Estimates for ideal, clean interfaces

* orthorhombic TiGe2(010) deposited on cubic ZnTe(111)B: ML-r2SCAN+rVV10 (remark: this method failed a lab check: work of separation) work of separation per unit area 0.77 J/m2
* Pm-3n Nb3Ge(100) on Pnma BaH2(100): ML-r2SCAN+rVV10 (remark: this method failed a lab check: work of separation) work of separation per unit area 1.71 J/m2